Learned estimates of DFT results for possibly hypothetical materials (not calculations)

At the ML-r2SCAN level, amorphous 74.6SiO2·18.3Al2O3·7.1SrO (remark: a learned potential made the glass) shows a formation energy of -3.00 eV/atom.

At the ML-r2SCAN+D3 level, amorphous Ge23As6Sb17Se54 (remark: a learned potential made the glass) shows a formation energy of -0.15 eV/atom.

According to ML-r2SCAN, amorphous Sr49Si34Y17 oxide (remark: a learned potential made the glass) has a formation energy of -3.28 eV/atom.

According to ML-r2SCAN+D3, amorphous Ge18As18Se64 (remark: a learned potential made the glass) has a formation energy of -0.11 eV/atom.